Machine-learning estimates, not calculations

With surrogate r2SCAN+rVV10, we obtain for Fm-3m PtSn2(111) on Im-3m W(100) a work of separation of 2.91 J/m². Calculations on cubic CuI(111)A deposited on SrMg₂Bi₂(0001) with surrogate r2SCAN+rVV10 yield a work of separation of 0.57 J/m². Calculations on ZnAl₂O₄(110) deposited on NaErS₂(101̄4) with surrogate r2SCAN+rVV10 yield a work of separation of 1.04 J/m². With surrogate r2SCAN+rVV10, we obtain for P6/mmm SrPd5(11-21) on Pm-3m BaMoO3(111) a work of separation of 2.75 J/m².